Output of a DFT surrogate (not calculations).

With ML-r2SCAN+rVV10, we obtain for Ra₆S₃Se₂Te (space group #12) a constant-volume specific heat capacity at 298 K of 0.18 J g⁻¹ K⁻¹. With ML-r2SCAN+rVV10, we obtain for CdI (space group #138) a constant-volume specific heat capacity at 298 K of 0.20 J g⁻¹ K⁻¹. With ML-r2SCAN+U, we obtain for Cu₂GeMn₂O₈ (space group #25) a constant-volume specific heat capacity at 298 K of 0.53 J g⁻¹ K⁻¹. With ML-r2SCAN, we obtain for As₆Ba₂O₁₉Sr₂ (space group #197) a constant-volume specific heat capacity at 298 K of 0.44 J g⁻¹ K⁻¹.